FeO2 (space group P21/c), O vacancy, in the growth that favours it most | ML-r2SCAN with HSE06 band edges (remark: further charges may be stable) | formation energy ΔEf with the Fermi level at the center of the bandgap: 0.7 eV
HgMg3Te4 (space group P-43m), Tl replacing Mg | an ML model of the study of a defect (r2SCAN+rVV10, against HSE06's band edges, with one trapped carrier's self-interaction removed) (remark: further charges may be stable) | ΔHf of the defect at EF = E_VBM + Eg/2 in its most favorable growth limit: 0.4 eV